Calculated results with some random noise added

[approximate DFT-HSE06] 2H-WS2 (P63/mmc), pair made of sulfur-site nitrogen and hydrogen at an interstitial site: binding energy (positive means attraction) for neutral defects = 3.81 eV